Estimated by a model fitted to DFT

| compound | method | remark | work of separation W_sep [J m-2] |
|---|---|---|---|
| orthorhombic CuSe2(010) on top of rhombohedral Ba3W2O9(01-12) | estimated r²SCAN+rVV10 | this method failed a lab check: work of separation | 0.3 |
| cubic Nb3Ge(110) on top of orthorhombic Mo2C(010) | estimated r²SCAN+rVV10 | - | 5.38 |
| rhombohedral LiCoO2(0001) on top of hexagonal perovskite Ba5Nb4O15(0001) | estimated r²SCAN+rVV10 | - | 1.92 |
| face-centered cubic Au(111) on top of C49 ZrSi2(021) | estimated r²SCAN+rVV10 | - | 2.44 |
| interface between Sr(111) and VN(001) | estimated r²SCAN+rVV10 | this method has passed no lab check, and failed one on pairs that react | 1.32 |
| Pm-3m BaSnO3(100) on Pnnm FeAs2(101) | estimated r²SCAN+rVV10 | - | 2.04 |
| orthorhombic Cu2GeTe3(010) on top of cubic ZnGa2O4(110) | estimated r²SCAN+rVV10 | this method failed a lab check: work of separation | 0.9 |
| CsCl-type VTc(100) on top of tetragonal BaS3(001) | estimated r²SCAN+rVV10 | this method failed a lab check: work of separation | 3.68 |
| Pm-3m BaZrO3(110) on R-3 ZnTiO3(10-14) | estimated r²SCAN+rVV10 | - | 1.41 |
| hexagonal MoP(10-10) on top of cubic SrTiO3(100) | estimated r²SCAN+rVV10 | this method failed a lab check: work of separation | 1.12 |
| cubic TaN(100) on top of hexagonal K3Sb(10-11) | estimated r²SCAN+rVV10 | this method failed a lab check: work of separation | 0.57 |
| B1 MgO(100) on top of cubic Ge(111) | estimated r²SCAN+rVV10 | - | 0.38 |
| Cmce Ga(111) on Pm-3m TiRu(110) | estimated r²SCAN+rVV10 | - | 3.42 |
| Fddd RuAl2(111) on Fm-3m CaO(100) | estimated r²SCAN+rVV10 | - | 1.36 |
| Fm-3m Ag(100) on P-421m BaTe3(101) | estimated r²SCAN+rVV10 | this method failed a lab check: work of separation | 1.05 |
| monoclinic HgCdO2(11-1) on top of rhombohedral RbSmO2(10-11) | estimated r²SCAN+rVV10 | - | 0.91 |
| interface between Ce(111) and HfC(110) | estimated r²SCAN+rVV10 | this method has passed no lab check, and failed one on pairs that react | 4.09 |
| I41md TaAs(103) on Pnma CsPbBr3(010) | estimated r²SCAN+rVV10 | this method failed a lab check: work of separation | 0.56 |
| hexagonal Mg(10-10) on top of TiSi2(010) (Cmcm) | estimated r²SCAN+rVV10 | - | 1.94 |
| interface between CoAl(110) and NaTaO3(120) | estimated r²SCAN+rVV10 | this method failed a lab check: a work of adhesion's change between two substrates | 0.86 |
| tetragonal TiAl3(112) on top of hexagonal LiPd(10-10) | estimated r²SCAN+rVV10 | - | 3.4 |
| tetragonal Hf2Si(001) on top of hexagonal Zn(0001) | estimated r²SCAN+rVV10 | - | 3.16 |
| Pm-3m TiRe(100) on Pm-3m SrMg(100) | estimated r²SCAN+rVV10 | - | 3.18 |
| interface between Cu(001) and CaTiO3(100) | estimated r²SCAN+rVV10 | this method failed a lab check: a work of adhesion's change between two substrates | 1.05 |